Machine-learning estimates for known or invented materials (not first-principles results)

a-Zn–Si–O–N (34.2 at.% Zn, 12 at.% Si, 45.2 at.% O and 8.6 at.% N) by ML-r2SCAN with HSE06's shift (remark: a learned potential made the glass; this method failed a lab check) => predicted optical band gap (Tauc) 2.98 eV